Approximate values from a learned model for known or invented materials (not first-principles results)

In5AlSn2 (space group C2/m)
functional: ML-HSE06
predicted E_gap: 0.00 eV

RbTmO2 (space group R-3m), V on Tm's site
functional: ML-HSE06
remark: further charges may be stable; 4f levels left out
acceptor ionization energy (0/-): 3.83 eV

HfTa2Si6 (hafnium tantalum silicide) (space group C222), (131) surface plane
functional: ML-r²SCAN
γ_surf: 2.04 J m-2

C8H8DyNO9 (space group P-1)
functional: ML-r2SCAN+rVV10
effective mass of electrons: 7.0 m_e